Al0.47Se0.35As0.18 glass
functional: ML-r2SCAN
remark: a learned potential made the glass
static dielectric constant: 10.8

Fr2CrF8 (Pnma)
functional: ML-HSE06
estimated band gap: 2.25 eV

PuVO3Cl (C2/m)
functional: ML-r2SCAN
hole mass: 9.5 m_e

SrSiTeO6 (P312)
functional: ML-HSE06
electronic permittivity: 3.03

Cu2GaInTe4 (I-42m), (103) surface, from the bulk band edges
functional: ML-r²SCAN+rVV10
ionization energy: 4.74 eV

(215)-oriented Mn3Co2Al3 surface (P4/mmm)
functional: ML-r2SCAN
adsorption energy of H by r2SCAN: -0.72 eV

CaO2 (R-3)
functional: ML-r2SCAN
electronic permittivity by r2SCAN: 3.02

junction between In0.9375Al0.0625As and Zn0.4375Cd0.3125Mg0.25Se0.5625Te0.4375, strained to Zn0.4375Cd0.5625Se (001)
functional: ML-HSE06+SOC
remark: this method failed a lab check
hole barrier from the first layer into the second: 0.54 eV

Td-MoTe2–1L SnSe2 interface
functional: ML-r²SCAN+rVV10
unrelaxed work of separation: 0.26 J/m²

Y5IrTe3 (C2/m)
functional: ML-r2SCAN
shear modulus: 29.5 GPa

(101)-oriented La2CuS4 surface (Pnma)
functional: ML-r2SCAN
surface energy: 0.52 J/m2

amorphous Si59Hf41 oxynitride with 60% N
functional: ML-r2SCAN
remark: a learned potential made the glass
static dielectric constant: 13.1